{"compound": "ordered Ba0.5Ca0.5Ge", "space_group": "#62", "method": "ML-DFT (r2SCAN)", "imaginary dielectric function ε2 (interband only) at 3 eV": 13.9}
{"compound": "Ga2Ni9Ge", "space_group": "#123", "method": "ML-DFT (r2SCAN)", "imaginary dielectric function ε2 (interband only) at 3 eV": 9.2}
{"compound": "Sn2Pd2Y", "space_group": "#11", "method": "ML-DFT (r2SCAN)", "imaginary dielectric function ε2 (interband only) at 3 eV": 10.0}
{"compound": "GaNi8La3", "space_group": "#160", "method": "ML-DFT (r2SCAN)", "imaginary dielectric function ε2 (interband only) at 3 eV": 17.7}
{"compound": "CeMgNi", "space_group": "P-62m", "method": "ML-DFT (r2SCAN)", "imaginary dielectric function ε2 (interband only) at 3 eV": 13.0}
{"compound": "Ga6Sc5Lu10C4", "space_group": "#162", "method": "ML-DFT (r2SCAN)", "imaginary dielectric function ε2 (interband only) at 3 eV": 12.5}
{"compound": "Y4Si3Sc", "space_group": "#25", "method": "ML-DFT (r2SCAN)", "imaginary dielectric function ε2 (interband only) at 3 eV": 11.6}
{"compound": "Zn3Cu6PdLa2", "space_group": "#10", "method": "ML-DFT (r2SCAN)", "imaginary dielectric function ε2 (interband only) at 3 eV": 9.3}
{"compound": "Ce2SeBr2", "space_group": "R-3m", "method": "ML-r2SCAN+rVV10", "imaginary dielectric function ε2 (interband only) at 3 eV": 2.00}
{"compound": "SrCaFe4", "space_group": "P-4", "method": "ML-DFT (r2SCAN)", "imaginary dielectric function ε2 (interband only) at 3 eV": 9.3}
{"compound": "MnIr2Ge", "space_group": "#123", "method": "ML-DFT (r2SCAN)", "imaginary dielectric function ε2 (interband only) at 3 eV": 20.4}
{"compound": "SnTi2ZrC", "space_group": "#123", "method": "ML-DFT (r2SCAN)", "imaginary dielectric function ε2 (interband only) at 3 eV": 16.4}
{"compound": "Zr2Rh2Cd3", "space_group": "C2/m", "method": "ML-DFT (r2SCAN)", "imaginary dielectric function ε2 (interband only) at 3 eV": 15.6}
{"compound": "Ag8Cu3CoAl2Mg2", "space_group": "#99", "method": "ML-DFT (r2SCAN)", "imaginary dielectric function ε2 (interband only) at 3 eV": 8.3}
{"compound": "Ga8ZnPt6", "space_group": "#148", "method": "ML-DFT (r2SCAN)", "imaginary dielectric function ε2 (interband only) at 3 eV": 15.3}
{"compound": "ZrP2", "space_group": "#129", "method": "ML-DFT (r2SCAN)", "imaginary dielectric function ε2 (interband only) at 3 eV": 18.1}
{"compound": "PtAu5Zr6", "space_group": "#71", "method": "ML-DFT (r2SCAN)", "imaginary dielectric function ε2 (interband only) at 3 eV": 8.5}
{"compound": "BiIn2HfY2", "space_group": "#12", "method": "ML-r2SCAN+rVV10", "imaginary dielectric function ε2 (interband only) at 3 eV": 14.5}
{"compound": "AlMg3Ba2", "space_group": "#69", "method": "ML-DFT (r2SCAN)", "imaginary dielectric function ε2 (interband only) at 3 eV": 8.1}
{"compound": "ZnRuNiSc", "space_group": "#47", "method": "ML-DFT (r2SCAN)", "imaginary dielectric function ε2 (interband only) at 3 eV": 15.3}
{"compound": "InZn2Mg5", "space_group": "#98", "method": "ML-DFT (r2SCAN)", "imaginary dielectric function ε2 (interband only) at 3 eV": 5.80}
{"compound": "Co14InAl22Hf2", "space_group": "#12", "method": "ML-DFT (r2SCAN)", "imaginary dielectric function ε2 (interband only) at 3 eV": 14.1}
{"compound": "AgSr2As2", "space_group": "#12", "method": "ML-r2SCAN+rVV10", "imaginary dielectric function ε2 (interband only) at 3 eV": 11.8}
{"compound": "Sr2Ni", "space_group": "#191", "method": "ML-DFT (r2SCAN)", "imaginary dielectric function ε2 (interband only) at 3 eV": 5.58}